Calculated results with some random noise added

Crystal & Space group & System & Method & Remark & Result \\
\hline
monoclinic HfO$_2$ & - & pair made of an yttrium dopant on a hafnium site and a nitrogen dopant on an oxygen site & approximate HSE06 & - & binding energy (positive if they attract) (N_O(+4) + Y_Hf(-1) → N_O–Y_Hf(+3)) 1.33 eV \\
rutile GeO2 & P42/mnm & vacancy of O next to a vacancy of O & approximate HSE06 & - & transition level below conduction band (+2/+1) 0.96 eV \\
zinc-blende GaAs & - & pair made of a sulfur dopant on an arsenic site and a boron dopant on a gallium site & approximate HSE06 & - & binding energy (positive if they attract) (B_Ga(0) + S_As(+1) → B_Ga–S_As(+1)) -0.3 eV \\
ZnGaInO$_4$ & P2/m, no. 10 & pair made of a gallium-site vacancy and a lithium dopant on a zinc site, long-range-ordered alloy & approximate HSE06 & the host may rearrange around Li_Zn–v_Ga(+2); Li_Zn–v_Ga can rearrange into a lower defect; the host may rearrange around v_Ga(0); v_Ga can rearrange into a lower defect & binding energy (positive if they attract) (Li_Zn(+1) + v_Ga(0) + h⁺ → Li_Zn–v_Ga(+2)) 2.61 eV \\
diamond cubic Si & Fd-3m & Ge on Si's site next to interstitial Si & approximate HSE06 & - & binding energy (positive if they attract) (Ge_Si(0) + Si_i(0) → Ge_Si–Si_i(0)) 0.27 eV \\
α-Al$_2$O$_3$ & R$\bar{3}$c, no. 167 & pair made of a fluorine dopant on an oxygen site and a carbon dopant on an oxygen site & approximate HSE06 & - & binding energy (positive if they attract) (C_O(-1) + F_O(+1) → C_O–F_O(0)) 0.88 eV \\
hexagonal BN & - & nitrogen–boron divacancy & approximate HSE06 & - & transition level above valence band (0/-1) 2.56 eV \\
wurtzite ZnO & P6$_3$mc, no. 186 & interstitial silver (Ag$_{\mathrm{i}}$) diffusion, +1 charge state & approximate HSE06 & - & migration barrier (within the (0 0 1) plane) 0.22 eV \\
bixbyite Y$_2$O$_3$ & Ia$\bar{3}$, no. 206 & diffusion of yttrium-site lanthanum via yttrium vacancies, -3 charge state & approximate HSE06 & - & migration barrier (in all three dimensions) 2.27 eV \\
Si$_2$N$_2$O & Cmc2$_1$, no. 36 & pair made of a phosphorus dopant on a silicon site and a fluorine dopant on an oxygen site & approximate HSE06 & the host may rearrange around F_O(0) & binding energy (positive if they attract) (between neutral defects) 4.37 eV \\
tetragonal TiSrO$_3$ & I4/mcm, no. 140 & pair made of an oxygen-site vacancy and an aluminum dopant on a titanium site & approximate HSE06 & sensitive to the host's soft mode; the perfect host can distort, which the reference lacks & binding energy (positive if they attract) (between neutral defects) 2.9 eV \\
2H-AlN & - & pair made of a magnesium dopant on an aluminum site and a calcium dopant on an aluminum site & approximate HSE06 & - & binding energy (positive if they attract) (Ca_Al(-1) + Mg_Al(-1) → Ca_Al–Mg_Al(-2)) -1.08 eV \\
ordered zinc-blende GaInAs$_2$ & P$\bar{4}$m2, no. 115 & interstitial argon (Ar$_{\mathrm{i}}$) diffusion, neutral & approximate r2SCAN & In r2SCAN, at the highest saddle, a mostly filled level lies 0.19 eV above the host's conduction edge, so with that method's gap the defect may not hold this charge there & migration barrier (within the (0 0 1) plane) 0.77 eV \\
α-quartz SiO$_2$ & - & pair made of an arsenic dopant on a silicon site and an aluminum dopant on a silicon site & approximate HSE06 & - & binding energy (positive if they attract) (Fermi level at mid-gap) 1 eV \\
wurtzite GaN & P63mc & C on N's site next to C on N's site & approximate HSE06 & - & transition level above valence band (-1/-2) 2.3 eV \\
cubic Sc$_2$O$_3$ & Ia$\bar{3}$, no. 206 & pair made of a silicon dopant on a scandium site and a nitrogen dopant on an oxygen site & approximate HSE06 & - & binding energy (positive if they attract) (N_O(+4) + Si_Sc(+1) → N_O–Si_Sc(+5)) 0.75 eV \\